Crystal  Space group  Functional  Remark  Result
MgCd3S2I4  P-3m1  ML-r²SCAN+rVV10  -  CBM effective mass 0.30 m_0
rhombohedral Bi4Se3(0001)/AlIn3N4(010) (Cm) [wurtzite (11-20)] junction  -  ML-r²SCAN+rVV10  this method failed a lab check  ideal work of separation (W_sep) 0.67 J/m^2
Cr2Pd5SeS2  P4/m  ML-r²SCAN+rVV10  -  predicted band-gap energy 0.00 eV
Rb2Mn4FeCoO12  P21  ML-r²SCAN+U  -  bulk modulus B0 69 GPa